{"compound": "In26N27Zn", "space_group": "#216", "system": "neutral vacancy on the nitrogen sublattice, N-rich conditions", "method": "ML-r2SCAN", "E_f [eV]": -0.19}
{"compound": "SnW", "space_group": "#51", "system": "neutral vacancy on the tin sublattice, Sn-rich conditions", "method": "ML-r2SCAN", "E_f [eV]": 1.49}
{"compound": "MnPd6Bi", "space_group": "P4/mmm", "system": "neutral Bi vacancy, Bi-rich", "method": "ML-r2SCAN+rVV10", "E_f [eV]": 2.87}
{"compound": "B2CoHf2", "space_group": "#65", "system": "neutral vacancy on the boron sublattice, B-rich conditions", "method": "ML-r2SCAN", "E_f [eV]": 2.70}
{"compound": "Cu3Li2Si", "space_group": "#166", "system": "neutral vacancy on the copper sublattice, Cu-rich conditions", "method": "ML-PBEsol", "E_f [eV]": 1.07}
{"compound": "CuInNbRh", "space_group": "#216", "system": "neutral vacancy on the niobium sublattice, Nb-rich conditions", "method": "ML-r2SCAN", "E_f [eV]": 1.21}
{"compound": "AgGeLi", "space_group": "#194", "system": "neutral vacancy on the lithium sublattice, Li-rich conditions", "method": "ML-r2SCAN", "E_f [eV]": 1.10}
{"compound": "Ag3CsLa2Te5", "space_group": "#63", "system": "neutral vacancy on the tellurium sublattice, Te-rich conditions", "method": "ML-r2SCAN+rVV10", "E_f [eV]": 2.47}
{"compound": "BaSr2", "space_group": "P63/mmc", "system": "neutral Sr vacancy, Sr-rich", "method": "ML-r2SCAN", "E_f [eV]": 0.95}
{"compound": "BPt3Zr", "space_group": "#221", "system": "neutral vacancy on the platinum sublattice, Pt-rich conditions", "method": "ML-r2SCAN", "E_f [eV]": 0.25}
{"compound": "O7P2V", "space_group": "#19", "system": "neutral vacancy on the vanadium sublattice, V-rich conditions", "method": "ML-r2SCAN", "E_f [eV]": 12.13}
{"compound": "Bi2GeS5", "space_group": "Cmc21", "system": "neutral Ge vacancy, Ge-rich", "method": "ML-r2SCAN+rVV10", "E_f [eV]": 2.38}
{"compound": "SmCoO3", "space_group": "Pnma", "system": "neutral O vacancy, O-rich", "method": "ML-r2SCAN", "E_f [eV]": 3.72}
{"compound": "Ge3O10Sc2Sr", "space_group": "#11", "system": "neutral vacancy on the germanium sublattice, Ge-rich conditions", "method": "ML-r2SCAN", "E_f [eV]": 8.83}
{"compound": "Ti3Re10O20", "space_group": "Pmma", "system": "neutral O vacancy, O-rich", "method": "ML-r2SCAN", "E_f [eV]": 4.18}
{"compound": "B8LuNb3Ti3", "space_group": "#83", "system": "neutral vacancy on the niobium sublattice, Nb-rich conditions", "method": "ML-r2SCAN", "E_f [eV]": 4.61}
{"compound": "CaCdOSe", "space_group": "#1", "system": "neutral vacancy on the oxygen sublattice, O-rich conditions", "method": "ML-r2SCAN+rVV10", "E_f [eV]": 4.29}
{"compound": "CoSi3", "space_group": "#164", "system": "neutral vacancy on the cobalt sublattice, Co-rich conditions", "method": "ML-r2SCAN", "E_f [eV]": 2.56}
{"compound": "BC12N7Nb4Ti16", "space_group": "#111", "system": "neutral vacancy on the nitrogen sublattice, N-rich conditions", "method": "ML-r2SCAN", "E_f [eV]": 1.73}
{"compound": "YAu2Sn2", "space_group": "P-3m1", "system": "neutral Au vacancy, Au-rich", "method": "ML-r2SCAN", "E_f [eV]": 0.57}
{"compound": "lead selenite", "space_group": "#11", "system": "neutral vacancy on the oxygen sublattice, O-rich conditions", "method": "ML-HSE06", "E_f [eV]": 2.27}
{"compound": "Bi4STe5", "space_group": "#8", "system": "neutral vacancy on the bismuth sublattice, Bi-rich conditions", "method": "ML-r2SCAN+rVV10", "E_f [eV]": 1.92}
{"compound": "SrMnSnO4", "space_group": "Imma", "system": "neutral O vacancy, O-rich", "method": "ML-r2SCAN+U", "E_f [eV]": 4.09}
{"compound": "CdTe", "space_group": "P63mc", "system": "neutral Cd vacancy, Cd-rich", "method": "ML-r2SCAN+rVV10", "E_f [eV]": 2.81}